Estimates from a network trained on simulations (not first-principles results)

We ran ML-r2SCAN shifted to the HSE06 gap on K3VCr4H2O17 (C2/m) and found that its direct absorption at 589 nm is 0.0 per μm.

When ZnPd2F8 (C2/m) is calculated with ML-r2SCAN shifted to the HSE06 gap, the direct absorption at 589 nm is 0.0 per μm.

When Na5AuO2Se (P4/mmm) is calculated with ML-r2SCAN shifted to the HSE06 gap, the direct absorption at 589 nm is 0.0 per μm.

We ran ML-r2SCAN+U shifted to the HSE06 gap on Cd4MgV3O10 (P21/c) and found that its direct absorption at 589 nm is 4.1 per μm.

When CsCu2Ag3Bi2 (R-3m) is calculated with ML-r2SCAN+rVV10 shifted to the HSE06 gap, the direct absorption at 589 nm is 34.5 per μm.

When Sr2ZnMoO6 (P1) is calculated with ML-r2SCAN+U shifted to the HSE06 gap, the direct absorption at 589 nm is 0.0 per μm.

We ran ML-r2SCAN+rVV10 shifted to the HSE06 gap on P6H8AuN3 (C2/m) and found that its direct absorption at 589 nm is 0.0 per μm.

We ran ML-r2SCAN+U shifted to the HSE06 gap on RaCaCu2O4 (P4/mmm) and found that its direct absorption at 589 nm is 0.0 per μm.

We ran ML-r2SCAN+rVV10 shifted to the HSE06 gap on RbKPuCl6 (P-31c) and found that its direct absorption at 589 nm is 0.0 per μm.

We ran ML-r2SCAN shifted to the HSE06 gap on Ag6ScBiS6 (R3) and found that its direct absorption at 589 nm is 0.1 per μm.

When K4Ni3(PO4)3Cl (P-43n) is calculated with ML-r2SCAN shifted to the HSE06 gap, the direct absorption at 589 nm is 0.0 per μm.

We ran ML-r2SCAN+U shifted to the HSE06 gap on In2CoSbO8 (Cmmm) and found that its direct absorption at 589 nm is 0.7 per μm.